Approximate values from a learned model:

formula; symmetry; system; theory; remark; result
hexagonal O19 Sc3 Zn6 Zr3; P63/mmc; (10-10)-oriented surface; ML-DFT (r2SCAN); -; work function 6.27 eV
GaSb/In0.4375Al0.5625As0.625P0.375 interface (substrate: InAs(001)); -; -; ML-HSE06 with spin–orbit coupling; this method failed a lab check; hole barrier from the first layer into the second 0.81 eV
Rh4Au3Sn; R-3m; -; ML-DFT (r2SCAN); -; estimated band gap 0.00 eV
Cd3H3Br2ClO3; P21; -; ML-DFT (r2SCAN); -; bulk modulus 32.8 GPa
cubic iridium; Fm-3m; Sn in dilute solid solution; ML-DFT (r2SCAN); -; heat of solution from its element 0.57 eV
rhombohedral Bi3 Pt1; R-3m; (10-11)-oriented surface; ML-DFT (PBEsol); -; work function 4.13 eV
Nb3Co; Pm-3n; -; ML-DFT (PBEsol); -; shear modulus 90 GPa
cubic Cs4 Dy2 F9 H3 K2; Pm-3m; -; ML-DFT (r2SCAN); -; bulk modulus 32.5 GPa
pyrite-type PdAs2(100) deposited on hexagonal CdSe(0001)A; -; -; ML-r2SCAN+rVV10 with HSE06 band edges; this method failed a lab check; electron barrier 0.36 eV
cubic Ba2 Ge1 O6 Ti1; Fm-3m; vacancy-mediated O self-diffusion, ion charge: -2, path: the easiest; ML-r2SCAN on a learned potential's paths; -; migration barrier 0.81 eV
tetragonal C1 Ca2; P42/mnm; -; ML-DFT (r2SCAN); -; formation energy 0.04 eV per atom
KTaO3/BaxSr1−xTiO3 (x = 0.5) interface (substrate: SrZr0.75Sn0.25O3(001)); -; -; an ML model of a dielectric-dependent hybrid with spin–orbit coupling; this method failed a lab check; electron barrier from the first layer into the second -0.17 eV
SiO2/HfO2 (amorphous, oxide dipole layer with Ca/In = 50/50); -; -; ML-DFT (r2SCAN); "a learned potential made the glass; this method failed a lab check; the HfO2 is largely crystalline"; threshold shift -0.582 V
tetragonal O7 Sr3 Ti1 V1; I4mm; antisite Ti on the Sr sublattice (Ti_Sr); ML-r2SCAN with HSE06 band edges; further charges may be stable; transition level above valence band (+1/0) 2.33 eV
cubic GeTe(100)/chalcopyrite CaGeN2(001); -; -; ML-r2SCAN+rVV10 with HSE06 band edges; -; valence offset (film less substrate) 1.92 eV
1L-HfS2 contacted by Zn(0001); -; -; ML-r2SCAN+rVV10 with HSE06 band edges; this method failed a lab check; electron barrier 0.27 eV